{"formula": "In0.625Ga0.375As0.9375P0.0625/Al0.5Ga0.5As on GaAs(001)", "xc": "ML-HSE06 with spin–orbit coupling", "estimated band gap of Al0.5Ga0.5As [eV]": 1.96}
{"formula": "Al0.625In0.375N/In0.1875Al0.6875Ga0.125N, pseudomorphic on ZnO(0001)", "xc": "ML-HSE06 with spin–orbit coupling", "estimated band gap of In0.1875Al0.6875Ga0.125N [eV]": 3.68}
{"formula": "In0.25Al0.75As/In0.0625Al0.9375As on GaAs(001)", "xc": "ML-HSE06 with spin–orbit coupling", "estimated band gap of In0.0625Al0.9375As [eV]": 1.92}
{"formula": "GaSb0.625P0.375/In0.5625Al0.4375As0.8125P0.1875, pseudomorphic on InP(001)", "xc": "ML-HSE06 with spin–orbit coupling", "estimated band gap of In0.5625Al0.4375As0.8125P0.1875 [eV]": 1.45}
{"formula": "aluminum antimonide/GaSb0.875As0.125, pseudomorphic on Al0.9375Ga0.0625Sb(001)", "xc": "ML-HSE06 with spin–orbit coupling", "estimated band gap of GaAs0.125Sb0.875 [eV]": 0.338}
{"formula": "gallium antimonide/aluminum phosphide, pseudomorphic on InP(001)", "xc": "ML-HSE06 with spin–orbit coupling", "estimated band gap of AlP [eV]": 1.45}
{"formula": "Ga0.75Al0.25As/Ga0.6875Al0.3125As, pseudomorphic on GaAs(001)", "xc": "ML-HSE06 with spin–orbit coupling", "estimated band gap of Al0.3125Ga0.6875As [eV]": 1.71}
{"formula": "Al0.4375In0.5625P/Ga0.6875In0.3125As, pseudomorphic on AlAs(001)", "xc": "ML-HSE06 with spin–orbit coupling", "estimated band gap of In0.3125Ga0.6875As [eV]": 0.85}
{"formula": "Zn0.1875Cd0.8125Se/Hg0.4375Cd0.5625Se on GaSb(001)", "xc": "ML-HSE06 with spin–orbit coupling", "estimated band gap of Hg0.4375Cd0.5625Se [eV]": 0.604}
{"formula": "In0.375Ga0.625As0.8125Sb0.1875/GaAs0.4375P0.5625 on InP(001)", "xc": "ML-HSE06 with spin–orbit coupling", "estimated band gap of GaAs0.4375P0.5625 [eV]": 0.90}
{"formula": "Ga0.6875In0.3125Sb/AlSb0.6875As0.3125, pseudomorphic on GaSb(001)", "xc": "ML-HSE06 with spin–orbit coupling", "estimated band gap of AlAs0.3125Sb0.6875 [eV]": 1.35}
{"formula": "In0.25Al0.0625Ga0.6875As/In0.9375Al0.0625As0.1875P0.8125, pseudomorphic on InP(001)", "xc": "ML-HSE06 with spin–orbit coupling", "estimated band gap of In0.9375Al0.0625As0.1875P0.8125 [eV]": 1.29}
{"formula": "gallium phosphide/In0.4375Ga0.5625As0.5Sb0.5, pseudomorphic on InP(001)", "xc": "ML-HSE06 with spin–orbit coupling", "estimated band gap of In0.4375Ga0.5625As0.5Sb0.5 [eV]": 0.407}
{"formula": "GaAs/In0.625Ga0.375P on Zn0.25Cd0.75Se(001)", "xc": "ML-HSE06 with spin–orbit coupling", "estimated band gap of In0.625Ga0.375P [eV]": 1.12}
{"formula": "GaAs0.4375P0.4375Sb0.125/ZnSe0.75S0.25, pseudomorphic on GaAs(001)", "xc": "ML-HSE06 with spin–orbit coupling", "estimated band gap of ZnS0.25Se0.75 [eV]": 2.41}
{"formula": "In0.0625Al0.4375Ga0.5As/InSb0.3125P0.6875, pseudomorphic on InP(001)", "xc": "ML-HSE06 with spin–orbit coupling", "estimated band gap of InP0.6875Sb0.3125 [eV]": 0.574}
{"formula": "magnesium sulfide/silicon, pseudomorphic on In0.125Ga0.875As(110)", "xc": "ML-HSE06 with spin–orbit coupling", "estimated band gap of Si [eV]": 0.87}
{"formula": "In0.625Al0.375P/In0.8125Ga0.1875P on In0.6875Ga0.3125P(001)", "xc": "ML-HSE06 with spin–orbit coupling", "estimated band gap of In0.8125Ga0.1875P [eV]": 1.55}
{"formula": "gallium arsenide/In0.25Al0.125Ga0.625As0.125Sb0.875, pseudomorphic on GaSb(001)", "xc": "ML-HSE06 with spin–orbit coupling", "estimated band gap of In0.25Al0.125Ga0.625As0.125Sb0.875 [eV]": 0.547}
{"formula": "Al0.3125In0.6875As/Al0.875In0.125P, pseudomorphic on InP(001)", "xc": "ML-HSE06 with spin–orbit coupling", "estimated band gap of In0.125Al0.875P [eV]": 1.55}
{"formula": "In0.25Al0.75As0.3125P0.6875/In0.375Al0.25Ga0.375As0.5625P0.4375, pseudomorphic on AlAs0.5625P0.4375(001)", "xc": "ML-HSE06 with spin–orbit coupling", "estimated band gap of In0.375Al0.25Ga0.375As0.5625P0.4375 [eV]": 1.73}
{"formula": "Al0.9375Ga0.0625As0.1875Sb0.8125/Ga0.75In0.25Sb, pseudomorphic on In0.28Ga0.72As(001)", "xc": "ML-HSE06 with spin–orbit coupling", "estimated band gap of In0.25Ga0.75Sb [eV]": 0.384}
{"formula": "In0.25Al0.75As/Al0.75Ga0.25Sb on GaSb(001)", "xc": "ML-HSE06 with spin–orbit coupling", "estimated band gap of Al0.75Ga0.25Sb [eV]": 1.33}
{"formula": "In0.5Al0.5As0.6875Sb0.3125/Al0.375Ga0.625As0.625Sb0.375 on InAs(001)", "xc": "ML-HSE06 with spin–orbit coupling", "estimated band gap of Al0.375Ga0.625As0.625Sb0.375 [eV]": 0.70}
{"formula": "Mg0.5Hg0.5Se/Hg0.1875Cd0.5Mg0.3125Se, pseudomorphic on Zn0.75Cd0.25Te(001)", "xc": "ML-HSE06 with spin–orbit coupling", "estimated band gap of Hg0.1875Cd0.5Mg0.3125Se [eV]": 1.50}
{"formula": "Ga0.1875Al0.8125P/AlP0.5As0.5, pseudomorphic on GaAs0.25P0.75(110)", "xc": "ML-HSE06 with spin–orbit coupling", "estimated band gap of AlAs0.5P0.5 [eV]": 1.88}
{"formula": "Al0.4375Ga0.5625As0.25Sb0.75/gallium antimonide, pseudomorphic on InP(001)", "xc": "ML-HSE06 with spin–orbit coupling", "estimated band gap of GaSb [eV]": 0.66}
{"formula": "gallium antimonide/InP0.1875As0.8125, pseudomorphic on In0.75Al0.25As(001)", "xc": "ML-HSE06 with spin–orbit coupling", "estimated band gap of InAs0.8125P0.1875 [eV]": 0.510}
{"formula": "GaP0.125As0.875/Ga0.75In0.25P, pseudomorphic on In0.875Al0.125P(001)", "xc": "ML-HSE06 with spin–orbit coupling", "estimated band gap of In0.25Ga0.75P [eV]": 1.38}
{"formula": "Hg0.375Cd0.4375Mg0.1875S0.5625Se0.25Te0.1875/MgSe0.4375Te0.5625 on InP(001)", "xc": "ML-HSE06 with spin–orbit coupling", "estimated band gap of MgSe0.4375Te0.5625 [eV]": 2.43}
{"formula": "Ga0.6875In0.3125P/In0.125Ga0.875As0.875Sb0.125, pseudomorphic on ZnSe(001)", "xc": "ML-HSE06 with spin–orbit coupling", "estimated band gap of In0.125Ga0.875As0.875Sb0.125 [eV]": 0.86}
{"formula": "Mg0.5Zn0.5Se/In0.75Al0.25As0.75Sb0.25, pseudomorphic on GaP(001)", "xc": "ML-HSE06 with spin–orbit coupling", "estimated band gap of In0.75Al0.25As0.75Sb0.25 [eV]": 0.468}